Approximate values from a learned model for possibly hypothetical materials (not simulated directly)

When WB(001) [I4$_1$/amd] on top of Bi$_2$MoO$_6$(110) [Pca2$_1$] is calculated with ML-r2SCAN+rVV10 (remark: this method failed a lab check), the W$_{sep}$ is 1.12 J/m².

We ran ML-r2SCAN+rVV10 on Ti$_3$Al(10$\bar{1}$0) [P6$_3$/mmc] on top of B$_6$As(01$\bar{1}$2) [R$\bar{3}$m] (remark: this method failed a lab check) and found that its W$_{sep}$ is 4.25 J/m².

When Au(111) [Fm$\bar{3}$m] on top of ZrN(100) [Fm$\bar{3}$m] is calculated with ML-r2SCAN+rVV10 (remark: this method failed a lab check), the W$_{sep}$ is 2.25 J/m².

When Fm-3m VN(100) on P-421m BaSe3(001) is calculated with ML-r2SCAN+rVV10 (remark: this method failed a lab check), the W$_{sep}$ is 0.72 J/m².

When KF(100) [Fm$\bar{3}$m] on top of SnO$_2$(110) [P4$_2$/mnm] is calculated with ML-r2SCAN+rVV10 (remark: this method failed a lab check), the W$_{sep}$ is 0.72 J/m².

We ran ML-r2SCAN+rVV10 on PbSe(111) [Fm$\bar{3}$m] on top of BaSiF$_6$(11$\bar{2}$0) [R$\bar{3}$m] (remark: this method failed a lab check) and found that its W$_{sep}$ is 0.23 J/m².

When Ti$_3$AlC(100) [Pm$\bar{3}$m] on top of BaSnO$_3$(100) [Pm$\bar{3}$m] is calculated with ML-r2SCAN+rVV10 (remark: this method failed a lab check), the W$_{sep}$ is 3.69 J/m².

When ZrN(100) [Fm$\bar{3}$m] on top of ZrSe$_3$(001) [P2$_1$/m] is calculated with ML-r2SCAN+rVV10 (remark: this method failed a lab check), the W$_{sep}$ is 1.59 J/m².